Surrogate-model predictions

compound; method; remark; work of separation W_sep [J/m²]
Ag(001) on top of O-terminated PdCoO2(0001); ML-r²SCAN+rVV10; this method has passed no lab check, and failed one on pairs that react; 2.6
Zr(0001) on LiTaO3(11−20) (lithium niobate structure); ML-r²SCAN+rVV10; this method failed a lab check: a work of adhesion's change between two substrates; 2.5
P4/nmm InBi(001) on P-3m1 ZrSe2(0001); ML-r²SCAN+rVV10; this method failed a lab check: work of separation; 0.3
P63/mmc AuSn(10-10) on P-6m2 WC(10-11); ML-r²SCAN+rVV10; -; 2.4
C2/m Ti8Se3(001) on I-42d CuInS2(110); ML-r²SCAN+rVV10; this method failed a lab check: work of separation; 2.3
P-4m2 InGaP2(100) [zincblende (110)] on Pnma CaZrO3(001); ML-r²SCAN+rVV10; -; 1.3
Pm-3m TmAu(110) on P-3m1 TiSe2(0001); ML-r²SCAN+rVV10; -; 1.7
P-6m2 WN(0001) on F-43m GaP(110); ML-r²SCAN+rVV10; this method failed a lab check: work of separation; 3.4
Fd-3m LuRh2(110) on Pm-3m LaZn(100); ML-r²SCAN+rVV10; -; 3.7
orthorhombic CaSO4(010)/cubic Rb2TeCl6(100); ML-r²SCAN+rVV10; -; 0.3
CuAu(101) on top of Sr-terminated SrVO3(001); ML-r²SCAN+rVV10; this method has passed no lab check, and failed one on pairs that react; 1.2
P6222 NbSi2(10-10) on Pm-3m TlBr(110); ML-r²SCAN+rVV10; this method failed a lab check: work of separation; 1.2
orthorhombic CoGe2(111)/cubic K2O(111); ML-r²SCAN+rVV10; this method failed a lab check: work of separation; 0.5
Al(111) on top of Mo-terminated Mo3Si(001); ML-r²SCAN+rVV10; this method has passed no lab check, and failed one on pairs that react; 3.4
Pnma Ca2Si(001) on Pca21 HfO2(100); ML-r²SCAN+rVV10; -; 1.3
orthorhombic PdSi(111)/cubic HfN(100); ML-r²SCAN+rVV10; -; 2.2
cubic Fe(110)/hexagonal ZrNi3(10-11); ML-r²SCAN+rVV10; -; 4.2
tetragonal CrO2(110)/cubic KMgF3(110); ML-r²SCAN+rVV10; this method failed a lab check: work of separation; 0.4
orthorhombic Pd3Te2(010)/L12-ordered CuAu3(100); ML-r²SCAN+rVV10; -; 2.4
AlB2-type ThNi2(10-11)/hexagonal Re(10-10); ML-r²SCAN+rVV10; -; 4.1
chalcopyrite CuBS2(110)/NaCl-type NaH(100); ML-r²SCAN+rVV10; -; 0.3
Re(0001) on top of ZrSi(111); ML-r²SCAN+rVV10; this method has passed no lab check, and failed one on pairs that react; 3.8
monoclinic Ga4GeO8(20-1)/hexagonal MgTe(10-10); ML-r²SCAN+rVV10; -; 0.9
orthorhombic KCuO2(110)/loellingite FeAs2(001); ML-r²SCAN+rVV10; -; 1.1
cubic TaN(100)/tetragonal AgAlSe2(101); ML-r²SCAN+rVV10; this method failed a lab check: work of separation; 1.1
cubic ZrC(100)/cubic NbN(100); ML-r²SCAN+rVV10; -; 1.6
Pbcn W2C(010) on P63/mmc RhTe(10-11); ML-r²SCAN+rVV10; -; 3.8
Ir(111) on BaO(110) (rock salt structure); ML-r²SCAN+rVV10; this method failed a lab check: a work of adhesion's change between two substrates; 1.2
NaCl-type TbTe(100)/tetragonal MgF2(100); ML-r²SCAN+rVV10; this method failed a lab check: work of separation; 0.5
trirutile MgSb2O6(001)/cubic OsSi(110); ML-r²SCAN+rVV10; -; 3.8
rhombohedral perovskite LaCuO3(01-12)/tetragonal Zr5Te4(110); ML-r²SCAN+rVV10; -; 4.7
delafossite PtCoO2(0001)/monoclinic Nb6C5(11-1); ML-r²SCAN+rVV10; -; 5.3